Si8Sn6As8S9 (P312) by ML-hybrid DFT (HSE06) → predicted Eg 0.91 eV
a-ZrO₂ covered by Cu₃Mo by ML-DFT (r2SCAN) (remark: a learned potential made the glass) → unrelaxed work of separation 1.38 J/m^2